Crystal	Space group	Functional	Static refractive index n(0)
tetragonal K7Li2AlSb2As2	P-4, #81	ML-r2SCAN+rVV10 shifted to the HSE06 gap	2.50